Please note that all values here are machine-learned estimates of the indicated method's results, not actual calculations or measurements. Some random noise has been added.

If ML-estimated HSE06 is used for a nearest-neighbor Sc_i–Y_Si pair in zinc-blende Si0.5Ge0.5 (atomically ordered alloy), the resulting E_bind for neutral defects (energy cost of separating the pair) is 2.3 eV.
Evaluating the binding energy for neutral pair from neutral constituents (energy released on pairing) for a Br-on-Si substitution complexed with a Ga-on-Ge substitution (Br_{Si}–Ga_{Ge}) in zinc-blende Si0.5Ge0.5 (F-43m, no. 216, ordered mixed crystal) with ML-estimated HSE06 gives 1.8 eV.
Applied to scandium at the silicon position paired with tungsten at the germanium position in zinc-blende Si0.5Ge0.5 (an ordered alloy), ML-estimated HSE06 gives the binding energy (positive if they attract) (between neutral defects) as 1.7 eV.
ML-estimated HSE06 | the complex formed when a single nitrogen interstitial joins a complex of one vacancy and three Te on adjoining lattice sites in diamond-cubic Ge (Fd-3m) (remark: all defects neutral) | interstitial trapping energy | about 1.1 eV
In this work, the E_bind for neutral pair from neutral constituents (> 0 is attractive) for interstitial C next to interstitial Cl in diamond-cubic Ge (Fd-3m) at the ML-estimated HSE06 level is 1.3 eV.
For the binding energy of the complex (neutral defects, positive if bound) for the (Mg_Ge + Zn_Ge) complex in zinc-blende Si0.5Ge0.5 (F-43m, cubic, compositionally ordered alloy), the ML-estimated HSE06 value is about 0.9 eV.
